Machine-learning estimates, not calculations

With ML-estimated r2SCAN+rVV10, we obtain for the MoSi2(101)/Zr2Ni(211) interface a work of separation W_sep of 4.1 J/m^2.
Calculations on the ZrSi(001)/Sr3SnO(110) interface with ML-estimated r2SCAN+rVV10 yield a work of separation W_sep of 0.88 J/m^2.